{"formula": "Rb2NaAl3F12 (100) surface", "sg": "P2_1/m, monoclinic", "case": "from the bulk band edges", "xc": "ML-DFT (r2SCAN)", "ionization potential (IP) [eV]": 7.77}